Learned estimates of DFT results for materials that may not exist

With ML-r²SCAN, we obtain for orthorhombic Ga2SiN3 [Pnnm, No. 58] an enthalpy of formation of -0.71 eV/atom.
Calculations on the HfC (001)–Re (0001) interface with ML-r2SCAN+rVV10 (remark: this method failed a lab check) yield an ideal work of separation of 3.47 J/m^2.
Calculations on tetragonal Ru6GaGe (ruthenium gallium germanide) [P4/mmm, No. 123] with ML-GGA-PBEsol yield a bulk modulus of 278 GPa.
With ML-HSE06 + spin-orbit coupling, we obtain for the InAs0.625P0.375/MgS heterojunction grown on InP(001) (remark: this method failed a lab check) a valence band step from MgS to InAs0.625P0.375 of 2.19 eV.